formula & space group & system & theory & result \\
\hline
Sr2PdPt4Ga3 & P-4m2, No. 115 & (001)-oriented surface & ML-DFT (r2SCAN) & work function 2.6 eV \\
LaCdSnH & P3m1, No. 156 & - & ML-DFT (r2SCAN) & hole mass 0.27 m_e \\